Rough figures, taken from calculations and perturbed at random.

Modelling the B-S pair (B_C–S_C) in diamond (carbon) with approximate r²SCAN, one finds that the (0/+1) defect level above the top of the valence band is about 3.73 eV.
For the vacancy-vacancy pair (V_O–V_O) in alpha-quartz silicon(IV) oxide (#154) (remark: v_O–v_O(+4) may not be converged), the metastable (+3/+4) defect level below the bottom of the conduction band expected from approximate HSE06 is about 4.1 eV.
Entry for the Be-Mg pair (Be_Al–Mg_Al) in aluminium nitride: approximate HSE06 (0/+1) defect level above the top of the valence band = 0.53 eV.
The conduction band discontinuity ΔE_c (positive if higher in Ge) obtained with approximate HSE06+SOC for AlAs0.0625P0.6875Sb0.25/Ge on GaAs(110) (remark: this method failed a lab check: barrier for electrons) is about 0.25 eV.
The E_seg (relative to bulk Al0.25Ga0.75N) that approximate HSE06 assigns to Zn in place of Al or Ga at the interface of Al0.25Ga0.75N on GaN(0001) (2.85×10¹⁴ per cm²) is 0.01 eV.
The approximate r²SCAN functional places the energy barrier for three-dimensional migration for the P–vacancy pair moving on the Si sublattice in fluorite-type nickel disilicide (#225) at about 2.06 eV.
Question: For F as an interstitial at the interface of Al0.25Ga0.75As on GaAs(001) (1.56×10¹⁴ per cm²), what is the E_seg (relative to bulk Al0.25Ga0.75As) in approximate r²SCAN? Answer: about -0.1 eV.
Turning to SnS2 on PtS2, the approximate r²SCAN+rVV10 with HSE06 band edges conduction band discontinuity ΔE_c (positive if higher in SnS2) amounts to -0.91 eV.
In this work, the E(d = 4.93 Å) − E(nearest pair) for q = +2 (lowest found) for F on O's site next to F on O's site in rhombohedral LaAlO3 (R-3c) at the approximate r²SCAN level is -0.1 eV.
For the Si–vacancy pair moving on the Al sublattice in aluminium, the diffusion activation energy expected from approximate r²SCAN is about 1.4 eV.
Question: For the Mg–vacancy pair moving on the B sublattice in zincblende boron monoarsenide (#216, net charge -4) (remark: The guest and the vacancy have formal charges of one sign, so they may repel, and be kept together only by the definition; The r2SCAN search in 216 sites also met a path whose top is at only about 3.3 eV; The program warned of excitonic_instability at the lowest form or on the highest hop, so an electronic state may not be the lowest; At the highest saddle the closed shell isn't the lowest electronic state; In r2SCAN a state with 2 unpaired electrons is lower at the lowest form or the saddle, and no path was calculated in it), what is the energy barrier for three-dimensional migration in approximate HSE06? Answer: 4.0 eV.
Based on approximate r²SCAN+rVV10 with HSE06 band edges, the conduction band discontinuity ΔE_c (positive if higher in HfSe2) for HfSe2 on BiTeI is estimated at about 0.43 eV.
System: Cr dissolved in W at 500 K; functional: approximate r²SCAN; segregation energy at the most favorable site: about -0.6 eV.
Applied to substitutional Ga on Si site 1 (2 Ge and 2 Si neighbors) in layer 1 of the a-Ti0.50(Si,Ge)0.50/Si0.5Ge0.5 interface (sample 11), approximate r²SCAN (VASP, relaxed, k points: 6) gives the change in electron Schottky barrier height as about 0.45 eV.
At the approximate HSE06 level, the metastable (−1/0) defect level below the bottom of the conduction band for the As-Si pair (As_Ge–Si_Ge) in tetragonal germanium(IV) oxide is 0.50 eV.
The approximate r²SCAN E(d = 4.52 Å) − E(nearest pair) for q = +1 (lowest found) for the Bi-C pair (Bi_Si–C_Si) in elemental silicon is about 0.25 eV.
Approximate r²SCAN+rVV10 unrelaxed W_sep for monolayer SnSe on AuIn2(111): 0.21 J/m2.
